This document contains no calculations or measurements, only machine-learned estimates of what each named method would give. Some random noise has been added.

Entry for the first-neighbour pair formed by Cu occupying one Ca site and an extra Pd atom between lattice sites in CaF2 (Fm-3m): ML-HSE06 binding energy (separated minus paired, all defects neutral) = 7.36 eV.
Density functional theory with ML-r2SCAN puts the segregation energy (energy change on moving the dopant from inside the semiconductor to its most stable interface site) for the Mo3Ge/Si(110) heterointerface hosting one Pd atom in an interstitial position (remark: an idealized interface) at -2.1 eV.
This section concerns TiN(001) on NiGe(111) (MnP structure) with 6.1e14 Mn atoms per square centimetre where the two meet (remark: not checked against measurements), whose work of separation (relaxed separated slabs minus the joined interface, per unit area, with the impurity on its preferred side) in ML-r2SCAN is 2.1 J/m².
Checked the ML-r2SCAN work of adhesion (energy per area to part the interface into relaxed surfaces, leaving the impurity where the energy is lower) for the Cr(110)/rock salt-type TiN(110) boundary decorated with S at 9.2 atoms per nm² (remark: not checked against measurements) and got about 1.6 J/m².
ML-HSE06 | a complex of Au at an interstitial site and the Na_i defect at nearest-neighbour separation in zinc-blende BAs (remark: all defects neutral) | defect-pair binding energy | 2.1 eV
What does ML-HSE06 give for the defect-defect binding energy of an extra Mn atom between lattice sites immediately neighbouring an interstitial B atom in InGaZnO4 (P2/m) (remark: all defects neutral)? about 0.98 eV.
Q: What is the ML-r2SCAN relaxed separation energy per unit area for the Zn(0001)/Ga2O3(100) (β-gallia structure) boundary decorated with a sheet density of 7.6e14 C atoms per cm² (remark: not checked against measurements)? A: 0.3 J/m2.
System: Te on a host lattice site at the interface of V on Ge(001) (remark: an idealized interface); functional: ML-r2SCAN; interfacial dopant segregation energy: about -2.2 eV.
As for the amorphous Hf0.7Ga0.3O1.85/SiGe3(001) heterointerface hosting substitutional Al on the Si site (remark: an idealized interface; a learned potential made the glass), the minimum segregation energy (interface minus semiconductor interior, at the most favourable site) with ML-r2SCAN comes out at about -0.3 eV.
ML-HSE06 predicts the defect binding energy (pair and separate parts all uncharged, positive means bound) for an empty P lattice site immediately neighbouring the Ag_In substitutional defect in zinc-blende InP to be 1.5 eV.
Our ML-r2SCAN estimate of the segregation energy per dopant atom for an interstitial Li atom at the buried interface of BaGe-covered Si(001) (remark: an idealized interface) is 0.03 eV.
Applied to an interface holding Mg at 3/4 monolayer coverage between Zr(0001) and AlF3(11-20) (rhombohedral trifluoride structure) (remark: not checked against measurements), ML-r2SCAN gives the relaxed work of separation (cost per unit area of detaching the film, with the impurity on the more favourable face) as about 0.9 J/m².
Using ML-r2SCAN, we find that the segregation energy (best interface site versus semiconductor bulk, negative values favour pile-up) for interstitial F where GdSi meets Ge(001) (remark: an idealized interface) is -4.11 eV.
The ML-HSE06 value of the trap binding energy (last interstitial only, all species neutral, positive if trapped) for a single Hf interstitial bound to the vacancy-dopant cluster SeV in Si (Fd-3m) is about 3.03 eV.
For a system consisting of the Na(110)/LaAlO3(11-20) (rhombohedral perovskite structure) boundary decorated with 6.2e14 atoms/cm² of O (remark: this method failed a lab check: a work of adhesion's change between two substrates), the ML-r2SCAN+rVV10 work of separation is about 1.1 J/m2.
Applied to substitutional O on the C site directly beside a single H interstitial in 4H-SiC, ML-HSE06 gives the binding energy (drop in energy from two distant neutral defects to one neutral pair) as 2.5 eV.
The ML-r2SCAN number for the segregation energy per dopant atom of one Cr atom in an interstitial position at an interface site in the CoSi2/SiGe(110) stack (remark: an idealized interface) is -3.2 eV.
